{"formula": "amorphous tantalum silicon oxide (Ta0.75Si0.25O2.375)", "xc": "ML-r²SCAN+rVV10", "remark": "a learned potential made the glass", "mass density [g/cc]": 6.2}
{"formula": "Rb4MnGe3Sb4Cl24", "sg": "P3", "xc": "ML-r²SCAN+rVV10", "average electron effective mass [m_0]": 1.5}
{"formula": "KGdMo2O8", "sg": "P-1", "case": "(023) surface", "xc": "ML-r²SCAN+U", "ionisation energy [eV]": 7.3}
{"formula": "La0.5Bi0.5Al0.75Sc0.25O3/NaSbO3 on LaGaO3(001)", "xc": "an ML model of a dielectric-dependent hybrid with spin–orbit coupling", "remark": "this method failed a lab check", "ΔEc (second layer relative to the first layer) [eV]": -1.9}